Crystal & Space group & Case & Method & Remark & Result \\
\hline
P6$_3$/mmc Re(0001) on P$\bar{3}$m1 ZrSe$_2$(0001) & - & - & ML-r²SCAN+rVV10 with HSE06 band edges & this method failed a lab check & electron barrier 0.1 eV \\
CaYV6Pt4 & Pmmn & - & ML-r2SCAN & - & bulk modulus 128 GPa \\
Ca$_2$Pd$_3$ZnGa$_4$ & P2$_1$/c, No. 14 & - & ML-r2SCAN & - & bulk modulus 84 GPa \\
LuVO4 & I41/amd & (100) surface & ML-RPBE & - & adsorption energy of H by RPBE 0.1 eV \\
Sr$_6$Ta$_2$MnIn$_3$S$_{15}$ & Pmmn, No. 59 & - & ML-r²SCAN+rVV10 & - & plasma frequency 1.1 eV \\
Pd$_2$CuIn$_3$ & Pmm2, No. 25 & - & ML-r2SCAN & - & bulk modulus 112 GPa \\
Sc$_2$Ti$_{12}$Ni$_5$As$_5$ & P4/mcc, No. 124 & - & ML-PBEsol + spin-orbit coupling & - & resistivity at 300 K 148 μΩ cm \\
SrYRu$_2$Si$_2$ & P4mm, No. 99 & - & ML-r2SCAN & - & energy of formation -0.7 eV per atom \\
Si–Si$_{1-x}$Ge$_x$ (x = 0.03125) heterointerface, pseudomorphic on Si$_{0.75}$Ge$_{0.25}$(001) & - & - & ML-HSE06 + spin-orbit coupling & this method failed a lab check & electron barrier from the first layer into the second 0.0 eV \\
InAs–In$_x$Al$_{1-x}$P (x = 0.875) heterointerface, pseudomorphic on GaSb(001) & - & - & ML-HSE06 + spin-orbit coupling & this method failed a lab check & electron barrier from the first layer into the second 0.6 eV \\
yttrium silicon oxynitride glass (Y$_{0.67}$Si$_{0.33}$O$_{0.833}$N$_{0.555}$) & - & - & ML-r2SCAN & a learned potential made the glass & formation energy -2.7 eV/atom \\
orthorhombic perovskite SrRhO$_3$ & - & - & ML-HSE06 & - & estimated band gap 0.0 eV \\